Task: estimate the ML-DFT (r2SCAN) result for Ca2Cu6GaB in R-3m.
Answer: plasma frequency 4.03 eV

Task: estimate the ML-r2SCAN with HSE06 band edges result for Ti3AlC2 on InAlAs2(001) (remark: this method failed a lab check).
Answer: electron barrier 0.42 eV

Task: estimate the ML-r2SCAN+D3 result for As26Te44Se30 glass (remark: a learned potential made the glass).
Answer: predicted gap without tail states 1.14 eV

Q: What does ML-r2SCAN+rVV10 give for amorphous In77Sn13Hf10 oxide (remark: a learned potential made the glass)?
A: The density is 7.14 g/cm³.

Q: What does ML-r2SCAN+rVV10 give for ScIn3Se6 in R3?
A: The mean lattice thermal conductivity with one isotope of each element at 300 K by the Boltzmann equation in r2SCAN is 1.69 W/(m K).

Q: What does ML-DFT (r2SCAN) give for NbPt6In in P4/mmm?
A: The plasma frequency is 2.19 eV.

Q: What does ML-DFT (r2SCAN) give for Cu19O10 in P2/m?
A: The bulk modulus is 92 GPa.

Task: estimate the ML-r2SCAN on a learned potential's paths result for Se diffusion via vacancies in KTi12Se16 in P-1 (path: the easiest).
Answer: migration barrier 1.50 eV

Q: What does ML-DFT (r2SCAN) give for the (001) surface of MgTa2O4 in Pbcn?
A: The surface energy is 1.74 J/m2.

Task: estimate the ML-hybrid DFT (HSE06) result for BaRu3O12 in R3c.
Answer: predicted band gap 0.29 eV

Q: What does ML-DFT (r2SCAN) give for the (01-1) surface of C22H36CoN6O12 in P-1 (from the bulk band edges)?
A: The ionization energy is 4.99 eV.

Q: What does ML-DFT (r2SCAN) give for LaYZn2Si2 in P-6m2?
A: The plasma frequency is 3.11 eV.

Q: What does ML-DFT (r2SCAN) give for ZrTi7N8 in Fm-3m?
A: The mean linear thermal expansion at 300 K is 7.6 ppm/K.

Q: What does ML-DFT (r2SCAN) give for Fe3Ni9Ge4 in P-1?
A: The predicted band gap is 0.00 eV.

Q: What does ML-r2SCAN+rVV10 give for a (110) slab of KCuO in I4/mmm?
A: The surface energy is 0.39 J/m2.

Q: What does ML-rev-vdW-DF2 give for Y2TiS5 in Pbam?
A: The predicted band gap is 0.04 eV.